Machine-learning estimates:

Within ML-r²SCAN, trigonal O2 Ta1 Ti6 Tl2 (space group P3m1, #156) is found to have an α_V/3 at room temperature of 9.2 ppm/K.

ThTiN (space group I41md) was studied in ML-r2SCAN, quasi-harmonic to first order, where its average linear CTE at room temperature (r2SCAN) equals 6.0 ppm/K.

Within ML-r²SCAN, orthorhombic C1 Ga1 Ge1 Ti2 (space group Pnma, #62) is found to have an α_V/3 at room temperature of 9.2 ppm/K.

trigonal Mn2 O12 Pb9 Zn1 (space group P-3c1, #165) was studied in ML-r2SCAN, quasi-harmonic to first order, where its average linear CTE at room temperature (r2SCAN) equals 13.0 ppm/K.

Within ML-r2SCAN, quasi-harmonic to first order, tetragonal Co1 Pd3 Ru6 Sc14 (space group I4/mmm, #139) is found to have an average linear CTE at room temperature (r2SCAN) of 9.1 ppm/K.

Within ML-r2SCAN, quasi-harmonic to first order, rhombohedral Cl1 Mg1 N2 (space group R-3m, #166) is found to have an average linear CTE at room temperature (r2SCAN) of 21.0 ppm/K.

rhombohedral Al4 Fe6 O15 (space group R3, #146) was studied in ML-r2SCAN, quasi-harmonic to first order, where its average linear CTE at room temperature (r2SCAN) equals 6.5 ppm/K.

rhombohedral Ag1 Ca17 P7 Pd44 (space group R-3m, #166) was studied in ML-r2SCAN, quasi-harmonic to first order, where its average linear CTE at room temperature (r2SCAN) equals 13.3 ppm/K.

monoclinic F1 Li1 O9 W3 (space group Cc, #9) was studied in ML-r²SCAN, where its α_V/3 at room temperature equals 10.4 ppm/K.

Within ML-r2SCAN, quasi-harmonic to first order, orthorhombic Hf1 N4 Ti3 (space group Cmmm, #65) is found to have an average linear CTE at room temperature (r2SCAN) of 7.4 ppm/K.

tetragonal B2 C14 Ni1 (space group I4, #79) was studied in ML-r2SCAN, quasi-harmonic to first order, where its average linear CTE at room temperature (r2SCAN) equals 2.6 ppm/K.

CaIr6Si3As (space group I4/mcm) was studied in ML-r2SCAN, quasi-harmonic to first order, where its average linear CTE at room temperature (r2SCAN) equals 7.6 ppm/K.

Within ML-r²SCAN, monoclinic Pt1 Y5 (space group C2/m, #12) is found to have an α_V/3 at room temperature of 10.3 ppm/K.

Within ML-r2SCAN, quasi-harmonic to first order, monoclinic Au4 Fe1 Hf3 La4 (space group P2/m, #10) is found to have an average linear CTE at room temperature (r2SCAN) of 9.6 ppm/K.

SrLaScS4 (space group P63/m) was studied in ML-r2SCAN, quasi-harmonic to first order, where its average linear CTE at room temperature (r2SCAN) equals 13.1 ppm/K.

Within ML-r2SCAN, quasi-harmonic to first order, cubic Ba6 Bi1 Hg23 (space group Fm-3m, #225) is found to have an average linear CTE at room temperature (r2SCAN) of 25.8 ppm/K.